orthorhombic calcium tellurite in Pnnm, (010)-oriented surface
functional: ML-DFT-r2SCAN
specific surface energy: 0.4 J/m2

orthorhombic MgAl₂SiN₄ in Pmn2₁, (010)-oriented surface
functional: ML-r2SCAN+rVV10
specific surface energy: 2.3 J/m2

KZn4AsP9 in P63/m, (30-31) surface
functional: ML-DFT-r2SCAN
specific surface energy: 0.5 J/m2

Sr2Ca2Sb2O in P63/mmc, (11-20) surface
functional: ML-DFT-r2SCAN
specific surface energy: 0.8 J/m2

monoclinic Bi₃SnPO₅ in P2₁, (102̄)-oriented surface
functional: ML-r2SCAN+rVV10
specific surface energy: 0.5 J/m2

orthorhombic Li₃NiMnGaMo₂O₈ in C222, (110)-oriented surface
functional: ML-r2SCAN+U
specific surface energy: 1.4 J/m2

tetragonal Rh₂SbO₂ in I4/mmm, (114)-oriented surface
functional: ML-r2SCAN+rVV10
specific surface energy: 1.0 J/m2

monoclinic Ba₄PN in P2/m, (111)-oriented surface
functional: ML-r2SCAN+rVV10
specific surface energy: 0.3 J/m2